Machine-learning estimates for materials that may not exist.

ML-r²SCAN run on dysprosium indium gallium oxide (DyInGaO2) in P-6m2, #187 finished: hydrostatic bulk modulus = 81 GPa
ML-r2SCANh run on Cs2Co3(N3)8 in P21/c finished: net magnetic moment = 0.00 μB/atom